{"compound": "LuIr2(111)/tetragonal HfO2(001) Schottky contact", "method": "ML-r2SCAN+rVV10 with HSE06 band edges", "remark": "this method failed a lab check", "n-type barrier height [eV]": 1.79}
{"compound": "ZrB2(11-20)/Si3Ge(112) [diamond structure (110)] Schottky contact", "method": "ML-r2SCAN+rVV10 with HSE06 band edges", "remark": "this method failed a lab check", "n-type barrier height [eV]": 0.37}
{"compound": "WB(001)/LiOH(001) Schottky contact", "method": "ML-r2SCAN+rVV10 with HSE06 band edges", "remark": "this method failed a lab check", "n-type barrier height [eV]": 2.47}
{"compound": "Pt2Si(101)/Cu2ZnSiTe4(001) Schottky contact", "method": "ML-r2SCAN+rVV10 with HSE06 band edges", "remark": "this method failed a lab check", "n-type barrier height [eV]": 0.48}
{"compound": "TiAl(101)/ZnCN2(110) Schottky contact", "method": "ML-r2SCAN+rVV10 with HSE06 band edges", "remark": "this method failed a lab check", "n-type barrier height [eV]": 2.24}
{"compound": "TiSi2(010) [Cmcm]/PrBr3(10-11) Schottky contact", "method": "ML-r2SCAN+rVV10 with HSE06 band edges", "remark": "this method failed a lab check; 4f levels left out", "n-type barrier height [eV]": 0.97}
{"compound": "hexagonal C(0001)/Ba2Bi2O5(100) Schottky contact", "method": "ML-r2SCAN+rVV10 with HSE06 band edges", "remark": "this method failed a lab check", "n-type barrier height [eV]": 1.50}
{"compound": "Fm-3m TiC(100) on P41212 TeO2(100)", "method": "ML-r2SCAN+rVV10 with HSE06 band edges", "remark": "this method failed a lab check", "n-type barrier height [eV]": 2.13}